Wherever a method is named below, the value is a machine-learned estimate of what it would give, not a calculation or measurement. Some random noise has been added.

The value we adopt for the ML-predicted r2SCAN+rVV10 relaxed separation work of the Cu(001)/SnO2(110) (rutile structure) interface after the addition of Ti at an areal density of 7.0 nm^-2 (remark: this method failed a lab check: a work of adhesion's change between two substrates) is about 1.4 J/m².
The ML-predicted r2SCAN+rVV10 functional places the work of separation after relaxation for Ag(001) bonded to MoSi2(001) (molybdenum disilicide structure) with 7.6 H atoms per square nanometre in between (remark: this method has passed no lab check, and failed one on pairs that react) at 1.38 J/m2.
Next is the CuAu(101)/Ti-ended aluminium diboride-type TiB2(0001) boundary decorated with Cl at 1/3 monolayer coverage (remark: this method has passed no lab check, and failed one on pairs that react), where ML-predicted r2SCAN+rVV10 puts the work of separation (relaxed separated slabs minus the joined interface, per unit area, with the impurity on its preferred side) at 1.0 J/m².
System: rock salt-type ScN(001) covered first with an amount of F equivalent to 0.60 ML and then with Ti(0001) (remark: this method failed its lab check); functional: ML-predicted r2SCAN+rVV10; relaxed interfacial work of separation: about 1.5 J/m².
Entry for CaF2(111) (fluorite structure) covered first with B at a coverage of 0.25 ML and then with Cu(001) (remark: not checked against measurements): ML-predicted r2SCAN interfacial work of separation (both surfaces relaxed, impurity retained by the one that binds it more strongly) = 0.4 J/m2.
In the case of the Ru(0001)/tetragonal zirconia-type HfO2(001) stack with 13.1 B atoms per square nanometre between the layers (remark: not checked against measurements), the work of adhesion (energy per area to part the interface into relaxed surfaces, leaving the impurity where the energy is lower) from ML-predicted r2SCAN is about 1.5 J/m2.
Note that the ML-predicted r2SCAN+rVV10 relaxed interfacial work of separation for TiN(001)/ZrO2(100) (polar orthorhombic hafnia structure) with 4.7e14 atoms/cm² of N between film and substrate (remark: this method failed a lab check: a work of adhesion's change between two substrates) is about 2.33 J/m2.
The work of separation (relaxed separated slabs minus the joined interface, per unit area, with the impurity on its preferred side) that ML-predicted r2SCAN+rVV10 assigns to the Sr(111)/Ta-ended ε-Fe2N-type Ta2N(10-11) stack with Zr at 11.3 atoms per nm² between the layers (remark: this method has passed no lab check, and failed one on pairs that react) is 1.9 J/m².
Within ML-predicted r2SCAN+rVV10, the impurity-modified work of separation for the interface between Au(111) and rutile-type SnO2(101) containing 12.9 atoms of P per square nanometre (remark: this method failed a lab check: a work of adhesion's change between two substrates) comes to 1.3 J/m2.
Modelling Al-ended 211 MAX-type Ti2AlN(0001) covered first with 5.5 atoms of B per square nanometre and then with Ag(001) (remark: this method has passed no lab check, and failed one on pairs that react) with ML-predicted r2SCAN+rVV10, one finds that the relaxed separation work (lower of the values for leaving the impurity on the film or on the substrate) is 1.5 J/m2.
